Values estimated by a neural network for real and hypothetical materials (not simulated directly):

We ran ML-r2SCAN on NbTiGe$_4$ (C2/m) and found that its bulk modulus (K) is 135 GPa.

We ran ML-r2SCAN on MgAu$_4$Zn$_2$Sn (R$\bar{3}$m) and found that its bulk modulus (K) is 97 GPa.

We ran ML-r2SCAN+rVV10 on W$_2$Te$_3$S (P$\bar{6}$m2) and found that its bulk modulus (K) is 34 GPa.

We ran ML-r2SCAN on AgMg$_3$C$_4$ (Pm$\bar{3}$m) and found that its bulk modulus (K) is 126 GPa.

When Zn$_4$Ni$_{18}$IrPt (Cm) is calculated with ML-r2SCAN, the bulk modulus (K) is 206 GPa.

We ran ML-r2SCAN on HfAl2Rh3 (P-3m1) and found that its bulk modulus (K) is 199 GPa.

We ran ML-r2SCAN+U on FrNiF$_3$ (Pm$\bar{3}$m) and found that its bulk modulus (K) is 78 GPa.

When InGeO$_3$ (C2/c) is calculated with ML-r2SCAN, the bulk modulus (K) is 92 GPa.

We ran ML-r2SCAN on Sr$_6$In$_2$N (Fm$\bar{3}$m) and found that its bulk modulus (K) is 27 GPa.

We ran ML-r2SCAN on La2Y3Pd2 (C2/m) and found that its bulk modulus (K) is 46 GPa.

When Ti$_3$Fe$_2$Re$_4$Ir$_6$Pd$_5$ (P4/mmm) is calculated with ML-r2SCAN, the bulk modulus (K) is 269 GPa.

We ran ML-r2SCAN on Ti$_3$VNb (P2$_1$/m) and found that its bulk modulus (K) is 116 GPa.